Surrogate-model predictions

[ML-predicted r2SCAN+rVV10] P6/mmm ThIr5(11-21) on P-1 Ca2V2O7(001) (remark: this method failed a lab check: work of separation): work of separation = 2 J/m²
[ML-predicted r2SCAN+rVV10] Im-3m Cs(100) on Fm-3m MgSe(100) (remark: this method failed a lab check: work of separation): work of separation = 0.5 J/m²
[ML-predicted r2SCAN+rVV10] interface between Co(0001) and TiB(210) (FeB structure) (remark: this method has passed no lab check, and failed one on pairs that react): work of separation = 4.6 J/m²
[ML-predicted r2SCAN+rVV10] cubic Al(111) deposited on tetragonal CuAlS2(103) (remark: this method failed a lab check: work of separation): work of separation = 1.1 J/m²
[ML-predicted r2SCAN+rVV10] interface between Re(0001) and YB-terminated YB2(11−21) (aluminium diboride structure) (remark: this method has passed no lab check, and failed one on pairs that react): work of separation = 4.3 J/m²
[ML-predicted r2SCAN+rVV10] cubic Mo(111) deposited on cubic Pd13Te3(111): work of separation = 4.8 J/m²
[ML-predicted r2SCAN+rVV10] hexagonal YCu5(0001) deposited on orthorhombic Ag3Sn(001): work of separation = 2.6 J/m²
[ML-predicted r2SCAN+rVV10] tetragonal Pt2Si(101) deposited on rhombohedral RbLuSe2(11-20) (remark: this method failed a lab check: work of separation): work of separation = 1.1 J/m²
[ML-predicted r2SCAN+rVV10] I-42d AgAlTe2(103) on Fm-3m Li2O(111): work of separation = 0.3 J/m²
[ML-predicted r2SCAN+rVV10] Cmcm ZrGe2(010) on P-6m2 MoC(10-10): work of separation = 3.6 J/m²
[ML-predicted r2SCAN+rVV10] C2/m Ni3Sn4(001) on Fd-3m Fe3O4(111): work of separation = 2.3 J/m²
[ML-predicted r2SCAN+rVV10] cubic NbRuSb(110) deposited on tetragonal GeO2(110): work of separation = 1.9 J/m²
[ML-predicted r2SCAN+rVV10] cubic HfN(100) deposited on trigonal SrMg2As2(0001) (remark: this method failed a lab check: work of separation): work of separation = 1 J/m²
[ML-predicted r2SCAN+rVV10] Rh(111) on Pd2Si(10−11) (Fe2P structure) (remark: this method has passed no lab check, and failed one on pairs that react): work of separation = 3.6 J/m²
[ML-predicted r2SCAN+rVV10] I222 Ag2BaSnS4(010) on P2/c GdTaO4(010): work of separation = 0.5 J/m²
[ML-predicted r2SCAN+rVV10] orthorhombic NiB(010) deposited on orthorhombic CuTe(001): work of separation = 0.8 J/m²
[ML-predicted r2SCAN+rVV10] rhombohedral BaTiO3(11-20) deposited on cubic Tl2PtCl6(110): work of separation = 0.4 J/m²
[ML-predicted r2SCAN+rVV10] cubic NbRh3(100) deposited on orthorhombic LaAsTe(001) (remark: this method failed a lab check: work of separation): work of separation = 2.2 J/m²
[ML-predicted r2SCAN+rVV10] orthorhombic LaOS(111) deposited on cubic Si(100): work of separation = 1 J/m²
[ML-predicted r2SCAN+rVV10] P63/mmc Tb(0001) on P6/mmm LaZn5(0001): work of separation = 2.9 J/m²
[ML-predicted r2SCAN+rVV10] Im-3m Nb(110) on Pm-3m TbHg(100): work of separation = 3 J/m²
[ML-predicted r2SCAN+rVV10] rhombohedral CdCN2(01-12) deposited on cubic TbNiSb(110): work of separation = 1.2 J/m²
[ML-predicted r2SCAN+rVV10] P63/mcm Hf5Ge3(10-10) on F-43m AlP(100) (remark: this method failed a lab check: work of separation): work of separation = 3 J/m²
[ML-predicted r2SCAN+rVV10] interface between Ca(111) and Ni2Si(100) (Co2Si structure) (remark: this method has passed no lab check, and failed one on pairs that react): work of separation = 2.7 J/m²
[ML-predicted r2SCAN+rVV10] interface between Cu(001) and TaN-terminated TaN(0001) (ε-TaN structure) (remark: this method has passed no lab check, and failed one on pairs that react): work of separation = 2.3 J/m²
[ML-predicted r2SCAN+rVV10] I4/mcm Hf2Si(001) on I-42d CuGaSe2(110) (remark: this method failed a lab check: work of separation): work of separation = 2.8 J/m²
[ML-predicted r2SCAN+rVV10] F-43m DyNiSb(100) on P42/mnm MgF2(100): work of separation = 0.7 J/m²
[ML-predicted r2SCAN+rVV10] orthorhombic NaMgF3(010) deposited on trigonal CaI2(0001): work of separation = 0.2 J/m²
[ML-predicted r2SCAN+rVV10] Pm-3m TmTl(100) on R-3c Ga2O3(0001) (remark: this method failed a lab check: work of separation): work of separation = 3.3 J/m²
[ML-predicted r2SCAN+rVV10] cubic Nb(100) deposited on tetragonal TiAlN2(001) [rock salt (100)]: work of separation = 3.3 J/m²
[ML-predicted r2SCAN+rVV10] hexagonal Ru(10-10) deposited on hexagonal Ta4AlC3(0001): work of separation = 6.1 J/m²
[ML-predicted r2SCAN+rVV10] cubic LaSn3(100) deposited on cubic Li2S(111) (remark: this method failed a lab check: work of separation): work of separation = 0.6 J/m²